Output of a DFT surrogate for known or invented materials (not first-principles results)

As₂TeS₂ (R3̄m, #166) by ML-r2SCAN + SOC => bandgap (r2SCAN, SOC included) 0.72 eV
Ca₂Ge₇O₁₆ (P4̄b2, #117) by ML-r2SCAN + SOC => bandgap (r2SCAN, SOC included) 3.89 eV
Ta₂IrPtGaGe (R3m, #160) by ML-r2SCAN + SOC => bandgap (r2SCAN, SOC included) 1.06 eV
Ag₂K₂V₂O₇ (C2/m, #12) by ML-r2SCAN + SOC => bandgap (r2SCAN, SOC included) 2.44 eV
K₂Li₄Hg₃I₁₂ (R3, #146) by ML-r2SCAN + SOC => bandgap (r2SCAN, SOC included) 1.98 eV
Cs2Na2B2P4O15 (P-1) by ML-r2SCAN + SOC => bandgap (r2SCAN, SOC included) 6.11 eV
K4(H3AsO4)(HSeO4)2(SeO4) (P1) by ML-r2SCAN + SOC => bandgap (r2SCAN, SOC included) 4.52 eV
LaF₃ (P6₃/m, #176) by ML-r2SCAN + SOC => bandgap (r2SCAN, SOC included) 7.49 eV
Na₃AgBa₂Br₈ (P3̄m1, #164) by ML-r2SCAN + SOC => bandgap (r2SCAN, SOC included) 3.54 eV
InGeSbO6 (P42nm) by ML-r2SCAN + SOC => bandgap (r2SCAN, SOC included) 1.74 eV
PbDyBi₃Si₃O₁₃ (P3, #143) by ML-r2SCAN + SOC (remark: 4f levels left out) => bandgap (r2SCAN, SOC included) 3.24 eV
MgBeTiO₄ (Imma, #74) by ML-r2SCAN + SOC => bandgap (r2SCAN, SOC included) 2.84 eV
BaBi2V2O9 (I4/mmm) by ML-r2SCAN + SOC => bandgap (r2SCAN, SOC included) 2.60 eV
Na₄Ca₃Mg₆Cu₂Sb₈ (P4̄, #81) by ML-r2SCAN + SOC => bandgap (r2SCAN, SOC included) 0.76 eV
FrKH₂ (P4/mmm, #123) by ML-r2SCAN + SOC => bandgap (r2SCAN, SOC included) 2.30 eV
Cs₂RbNpCl₆ (P2₁/c, #14) by ML-r2SCAN + SOC => bandgap (r2SCAN, SOC included) 1.84 eV
Li₂Tl₂GeI₄ (Fmm2, #42) by ML-r2SCAN + SOC => bandgap (r2SCAN, SOC included) 1.32 eV
Li₃TeSe₃Br (R3m, #160) by ML-r2SCAN + SOC => bandgap (r2SCAN, SOC included) 1.95 eV
K₂NaPaTe₄ (P2/m, #10) by ML-r2SCAN + SOC => bandgap (r2SCAN, SOC included) 0.76 eV
BaGeAsP (Cc) by ML-r2SCAN + SOC => bandgap (r2SCAN, SOC included) 0.62 eV
Zn₂Ge₂AsP₃ (C2, #5) by ML-r2SCAN + SOC => bandgap (r2SCAN, SOC included) 1.30 eV
RbNbSeO (P63mc) by ML-r2SCAN + SOC => bandgap (r2SCAN, SOC included) 1.05 eV
MgAl₂Si₆O₁₆ (P1, #1) by ML-r2SCAN + SOC => bandgap (r2SCAN, SOC included) 5.44 eV
RbAgPbS₂ (C2/m, #12) by ML-r2SCAN + SOC => bandgap (r2SCAN, SOC included) 1.40 eV